{"compound": "N5Nb3Ta", "space_group": "Cm", "method": "ML-r²SCAN", "G-modulus [GPa]": 169}